# Machine-learning estimates for known or invented materials

According to ML-r2SCAN meta-GGA, C18H15Cl2N3O2 in P-1 has a vibrational part of the static dielectric constant of 1.13. At the ML-r2SCAN meta-GGA level, CaMgAlInO5 in P2_1/c shows a vibrational part of the static dielectric constant of 8.6. At the ML-r2SCAN and HSE06 level, Rb3Cr3Sb2P4Se21 in P-42m shows a vibrational part of the static dielectric constant of 3.97. At the ML-r2SCAN meta-GGA level, magnesium tin oxide (Mg4Sn4O11) in Pm shows a vibrational part of the static dielectric constant of 12.8. At the ML-PBEsol+U level, SrGaRuO6 in P-1 shows a vibrational part of the static dielectric constant of 13.1. According to ML-r2SCAN+rVV10 and HSE06, RbMnAs in P4/nmm has a vibrational part of the static dielectric constant of 3.18. According to ML-r2SCAN and HSE06, strontium nickel nitride (Sr2NiN2) in I4/mmm has a vibrational part of the static dielectric constant of 8.6. According to ML-r2SCAN and HSE06, Gd2Ge2O7 in Fd-3m has a vibrational part of the static dielectric constant of 13.7. According to ML-r2SCAN and r2SCAN+rVV10, BaSn(H2PO2)6 in R-3 has a vibrational part of the static dielectric constant of 2.55. At the ML-r2SCAN meta-GGA level, Na3ScSi2O7 in Pban shows a vibrational part of the static dielectric constant of 5.6. At the ML-r2SCAN and r2SCAN+rVV10 level, lithium calcium phosphide (LiCaP) in F-43m shows a vibrational part of the static dielectric constant of 5.0. At the ML-r2SCAN meta-GGA level, Li3Sc(BO3)2 in C2/c shows a vibrational part of the static dielectric constant of 6.8. At the ML-r2SCAN and r2SCAN+rVV10 level, ordered BeTe0.5Se0.5 in R3m shows a vibrational part of the static dielectric constant of 1.51. At the ML-r2SCAN meta-GGA level, LiSr3Be3(BO3)3F4 in R3m shows a vibrational part of the static dielectric constant of 5.4. According to ML-r2SCAN and r2SCAN+rVV10, ordered Rb0.5Li0.5Br in Cmcm has a vibrational part of the static dielectric constant of 3.50. At the ML-r2SCAN+U and HSE06 level, magnesium manganese oxide (Mg2Mn3O8) in P23 shows a vibrational part of the static dielectric constant of 6.3.